Rough figures, taken from calculations and perturbed at random.

Here the segregation energy (from the interior of Ge) for Na as an interstitial at the interface of GaAs on Ge(001) (1.55×10¹⁴ per cm²) is given by approximate r2SCAN as about -0.1 eV.
Entry for the Si0.5Ge0.5/Si(001) heterostructure with an interfacial Ge or Si atom replaced by B (0.84×10¹⁴ per cm²) (remark: the alloy is an ordered stand-in): approximate r2SCAN segregation energy (from the interior of Si0.5Ge0.5) = 0.0 eV.
System: the N–F complex (N_O–F_i) in quartz (SiO2) (P3221) (remark: N_O–F_i can rearrange into a lower defect); functional: approximate HSE06; transition level above valence band (0/-1): 4.43 eV.
According to approximate r2SCAN, the partition energy (inside Si0.5Ge0.5 less inside Ge) for interstitial Br at the Si0.5Ge0.5/Ge(001) interface (1.55×10¹⁴ per cm²) (remark: the alloy is an ordered stand-in) equals about -0.1 eV.
Going by approximate r2SCAN, the metastable transition level above valence band (-1/-2) for the Mg–Mg complex (Mg_In–Mg_In) in cubic In2O3 should be about 0.51 eV.
